# Properties predicted by machine learning

[ML-r²SCAN+rVV10] Nb2CS2–MoSi2N4 monolayer interface: W_ad (unrelaxed) = 0.3 J/m²
[ML-r²SCAN+rVV10] PtTe2–PdSe2 monolayer interface: W_ad (unrelaxed) = 0.3 J/m²
[ML-r²SCAN+rVV10] monolayer α-In2Se3 (octahedral In down) on Fe(100): W_ad (unrelaxed) = 4.4 J/m²
[ML-r²SCAN+rVV10] Pb (111)–PtTe2 monolayer interface: W_ad (unrelaxed) = 0.5 J/m²
[ML-r²SCAN+rVV10] Zn (10-10)–WSSe monolayer (S side down) interface: W_ad (unrelaxed) = 0.4 J/m²
[ML-r²SCAN+rVV10] Au (111)–PbI2 monolayer interface: W_ad (unrelaxed) = 0.4 J/m²
[ML-r²SCAN+rVV10] NiAl (110)–SnSe2 monolayer interface: W_ad (unrelaxed) = 4.5 J/m²
[ML-r²SCAN+rVV10] TaN (110)–ZrSe3 monolayer interface: W_ad (unrelaxed) = 3.8 J/m²
[ML-r²SCAN+rVV10] Fe (110)–PdS2 monolayer interface: W_ad (unrelaxed) = 3.3 J/m²
[ML-r²SCAN+rVV10] PdTe2–GaTe monolayer interface: W_ad (unrelaxed) = 0.3 J/m²
[ML-r²SCAN+rVV10] NiSi2 (111)–MoS2 monolayer interface: W_ad (unrelaxed) = 0.4 J/m²
[ML-r²SCAN+rVV10] Pd (111)–GaS monolayer interface: W_ad (unrelaxed) = 1.2 J/m²
[ML-r²SCAN+rVV10] TaN (100)–SnS monolayer interface: W_ad (unrelaxed) = 2.6 J/m²
[ML-r²SCAN+rVV10] TiN (110)–WSe2 monolayer interface: W_ad (unrelaxed) = 1.0 J/m²
[ML-r²SCAN+rVV10] Tl (10-10)–SnSe2 monolayer interface: W_ad (unrelaxed) = 0.7 J/m²
[ML-r²SCAN+rVV10] TiSe2–MoSe2 monolayer interface: W_ad (unrelaxed) = 0.3 J/m²